| Crystal | Symmetry | Method | Predicted minimum direct energy gap [eV] |
|---|---|---|---|
| TiHf8Si7Te8O48 | P4_2nm, No. 102 | ML-DFT-r2SCAN | 3.1 |